Estimates for ideal, clean interfaces

Within ML-predicted r2SCAN+rVV10, LaH2(111) (Fm-3m) grown on BaO2H2(001) (P2_1/c) (remark: this method failed a lab check: work of separation) is found to have an ideal work of separation of 1 J/m^2.

P6222 NbSi2(0001) on R-3c Fe2O3(0001) was studied in ML-predicted r2SCAN+rVV10 (remark: this method failed a lab check: work of separation), where its ideal work of separation equals 2.1 J/m^2.

Within ML-predicted r2SCAN+rVV10, CuI(110) (F-43m) grown on K2S3(110) (Cmc2_1) is found to have an ideal work of separation of 0.4 J/m^2.

Within ML-predicted r2SCAN+rVV10, LaSn3(100) (Pm-3m) grown on Na(100) (Im-3m) is found to have an ideal work of separation of 0.9 J/m^2.